Machine-learning estimates, not calculations

estimated r²SCAN+rVV10 predicts that tetragonal Sn (110)/β-Mo₂N (100) has a separation work of 2.2 J/m2.
estimated r²SCAN+rVV10 gives cubic ZnSe (110)/tetragonal AuI (001) a separation work of 0.2 J/m2.
estimated r²SCAN+rVV10 predicts that cubic AuZn (110)/hexagonal Hf₂S (101̄2) has a separation work of 3 J/m2.
estimated r²SCAN+rVV10 predicts that cubic CaTe (100)/rhombohedral Ca₂AsI (101̄4) has a separation work of 0.9 J/m2.
estimated r²SCAN+rVV10 gives orthorhombic Pd₃S (001)/orthorhombic Ru₂Si (100) a separation work of 3.4 J/m2.
estimated r²SCAN+rVV10 predicts that P-3m1 Sb2Te(0001) on R-3m Bi2Te2Se(0001) (remark: this method failed a lab check: work of separation) has a separation work of 0.4 J/m2.
estimated r²SCAN+rVV10 gives hexagonal WC (112̄0)/orthorhombic V₂MoO₈ (010) (remark: this method failed a lab check: work of separation) a separation work of 2.7 J/m2.
estimated r²SCAN+rVV10 predicts that P63/mmc ZrNi3(10-10) on Cmcm CrB(021) has a separation work of 5.5 J/m2.
estimated r²SCAN+rVV10 predicts that I4/mmm Pt2Si(100) on Pm-3m HoHg(100) has a separation work of 3.7 J/m2.
estimated r²SCAN+rVV10 gives a Ba (110)/O-terminated PtCoO₂ (0001) (delafossite structure) stack (remark: this method has passed no lab check, and failed one on pairs that react) an ideal work of separation (W_sep) of 4.2 J/m2.
estimated r²SCAN+rVV10 gives orthorhombic NbB (001)/hexagonal Y₅Ge₃ (101̄0) a separation work of 3.3 J/m2.
estimated r²SCAN+rVV10 gives monoclinic Ta₂Te₃ (201̄)/cubic Mo₃Ge (110) a separation work of 1.7 J/m2.
estimated r²SCAN+rVV10 gives cubic V₃Sb (110)/tetragonal BaHfN₂ (001) (remark: this method failed a lab check: work of separation) a separation work of 2.6 J/m2.
estimated r²SCAN+rVV10 predicts that Ir(001) on B-ended ZrB2(0001) (aluminium diboride structure) (remark: this method has passed no lab check, and failed one on pairs that react) has an ideal work of separation (W_sep) of 5.5 J/m2.
estimated r²SCAN+rVV10 predicts that orthorhombic Al₄CO₄ (010)/zircon-type HfSiO₄ (110) has a separation work of 1.4 J/m2.
estimated r²SCAN+rVV10 gives Al(001) on WO2(100) (tugarinovite structure) (remark: this method has passed no lab check, and failed one on pairs that react) an ideal work of separation (W_sep) of 2.1 J/m2.
estimated r²SCAN+rVV10 predicts that cubic AuZn (100)/tetragonal Zr₅Te₄ (100) has a separation work of 1.2 J/m2.
estimated r²SCAN+rVV10 gives B2 VTc (110)/wurtzite CuI (112̄0) (remark: this method failed a lab check: work of separation) a separation work of 1.5 J/m2.
estimated r²SCAN+rVV10 gives orthorhombic As₂O₅ (100)/P-AuBr (001) a separation work of 0.3 J/m2.
estimated r²SCAN+rVV10 gives fluorite-type NiSi₂ (111)/tetragonal TiAl₃ (001) a separation work of 3 J/m2.
estimated r²SCAN+rVV10 gives an Au (001)/Zr-terminated Zr₂SnC (0001) (211 MAX structure) stack (remark: this method has passed no lab check, and failed one on pairs that react) an ideal work of separation (W_sep) of 4.2 J/m2.
estimated r²SCAN+rVV10 gives TiSi₂ (010) (Cmcm)/monoclinic TaON (100) (remark: this method failed a lab check: work of separation) a separation work of 2.2 J/m2.
estimated r²SCAN+rVV10 gives a CuPd (110)/Ta₂O₅ (100) (B-type pentoxide structure) stack (remark: this method failed a lab check: a work of adhesion's change between two substrates) an ideal work of separation (W_sep) of 1.1 J/m2.
estimated r²SCAN+rVV10 predicts that C15 YRh₂ (110)/AuCu3-type TmIn₃ (110) has a separation work of 3.1 J/m2.